Estimates, from a fitted model

# ML-estimated fusion temperature [K]; ML-estimated enthalpy of formation [eV per atom]; ML-estimated thermal conductivity [W/(cm K)]
CeNi6Ge3C, 1409 -0.43 0.074
SrCd3Cl8, 852 -1.7 0.0085
Cl4Sn, 290 -1.1 0.0125
Rb6LaMn3Br15, 876 -1.8 0.0061
Cs2LaCl5, 1018 -2.6 0.0069
FeSbPd2, 1256 -0.34 0.139
Mn4Pr6O13, 1927 -3.1 0.0279
Na3LiCrH3F10, 678 -2.6 0.0118
Ca3BiF, 1577 -1.8 0.0345
MgTa2Tl3Cr3S12, 1275 -1.0 0.0081
K3LaBr6, 895 -2.1 0.0071
hexagonal YbGe2 [No. 194], 1297 -0.61 0.140
SnV2S7, 995 -0.71 0.0186
InCl3, 681 -1.4 0.0169
cubic K2NaGaF6 [No. 225], 1249 -3.1 0.0294
tetragonal In3Ni [No. 136], 827 -0.18 0.234
FeTeO4, 1271 -1.4 0.0500
Cl6K3La, 939 -2.4 0.0104
Rb3Bi2Cl9, 848 -1.6 0.00375
Na15Sb5S17, 854 -1.0 0.0101
In0.97Pb0.03Hg, 361 -0.06 0.296
Te0.5S0.5O2, 716 -1.2 0.0218
Al5Ta3P2O20, 1864 -3.1 0.0362
ErSi2, 1668 -0.56 0.278
Si2Ir, 1769 -0.50 0.440
Mn7Sn3, 1206 -0.08 0.0367
B3AsS3, 1199 -0.43 0.149
NaAl(PTe3)2, 773 -0.33 0.0079
ScRh2, 1933 -0.66 0.220
SmYS3, 1834 -2.4 0.0149
Rb3NdF6, 1257 -3.5 0.0121
TlPd, 1078 -0.29 0.417